# Output of a DFT surrogate for materials that may not exist (not simulated directly)

When a V(Al)[0] center in Al2Ni (Fm-3m) (aluminum chemical potential at its upper limit) is calculated with ML-r2SCAN, the formation energy E_f is 2.7 eV.